A neutral vacancy on the selenium sublattice in Sc4As2Se3 (space group C2/m) (Se-rich) was studied in ML-DFT (r2SCAN), where its E_f equals 3.83 eV.

A neutral vacancy on the magnesium sublattice in Pd9Mg2Nd (space group P4/mmm) (Mg-rich) was studied in ML-DFT (r2SCAN), where its E_f equals 3.25 eV.

Within ML-DFT (r2SCAN), a neutral O vacancy in K11Co13O24 (space group Aem2) (O-rich) is found to have an E_f of 1.67 eV.

A neutral vacancy on the strontium sublattice in Fe4Al2Sr3 (space group C2/m) (Sr-rich) was studied in ML-DFT (r2SCAN), where its E_f equals 1.86 eV.

Within ML-DFT (r2SCAN), a neutral Ir vacancy in Ir3Sr (space group P63/m) (Ir-rich) is found to have an E_f of 0.90 eV.

A neutral C vacancy in Ni3BC (space group Pm-3m) (C-rich) was studied in ML-DFT (PBEsol), where its E_f equals -0.78 eV.

A neutral Sr vacancy in Sr2AgSi2 (space group C2/m) (Sr-rich) was studied in ML-DFT (r2SCAN), where its E_f equals 2.75 eV.

Within ML-DFT (r2SCAN), a neutral Ga vacancy in AlGa2 (space group Cmcm) (Ga-rich) is found to have an E_f of 0.25 eV.

Within ML-DFT (r2SCAN), a neutral Ba vacancy in BaCo2Sb (space group Pmma) (Ba-rich) is found to have an E_f of 2.63 eV.

Within ML-r2SCAN+rVV10, a neutral vacancy on the chlorine sublattice in Ge6H8SnCl2P2 (space group P-1) (Cl-rich) is found to have an E_f of 2.92 eV.

A neutral vacancy on the oxygen sublattice in InLi3P2O8 (space group R3) (O-rich) was studied in ML-DFT (r2SCAN), where its E_f equals 4.69 eV.

A neutral vacancy on the germanium sublattice in K2Ge2TaNbO10 (space group P-1) (Ge-rich) was studied in ML-DFT (r2SCAN), where its E_f equals 8.65 eV.